Machine-learning estimates, not calculations

We ran surrogate HSE06 on Ga on interstitial sites carrying total charge +1 in BeO (wurtzite) and found that its migration barrier is 0.81 eV.

When Be(i) in the +2 charge state in litharge-type SnO is calculated with surrogate HSE06, the energy barrier for diffusion (excluding formation) is 0.76 eV.

When a complex of As substituting for O and one C atom in place of a host O atom at nearest-neighbour separation in β-Ga2O3 (C2/m) is calculated with surrogate HSE06, the binding energy of the complex formed via As_O(+1) + C_O(0) → As_O–C_O(+1) is 2.2 eV.

When the Be_Si-Na_Si complex in zircon-type ZrSiO4 is calculated with ML-estimated HSE06, the pair binding energy at total charge -2 is 1.18 eV.

We ran surrogate HSE06 on the Li_Si-V_N pair in β-Si3N4 and found that its binding energy (positive if they attract) (Li_Si(0) + v_N(+1) → Li_Si–v_N(+1)) is 3.33 eV.

We ran ML-predicted HSE06 on Se substituting O and migrating via a O vacancy in charge state -2 in MgO (Fm-3m) (rock-salt) and found that its energy barrier for diffusion (excluding formation) is 5.03 eV.

When the nearest-neighbour configuration of one Pd atom in place of a host Si atom and C at a site normally held by Ge in zinc-blende SiGe (an ordered alloy) is calculated with surrogate HSE06 (remark: shallow levels aren't counted), the ε(0/-1) referenced to the valence band edge is 0.56 eV.

When a complex of Ba substituting for In and the Si-on-In substitution at nearest-neighbour separation in bixbyite In2O3 (Ia-3) is calculated with estimated HSE06 (remark: shallow levels aren't counted), the ε(+1/0) above the valence band maximum is 0.81 eV.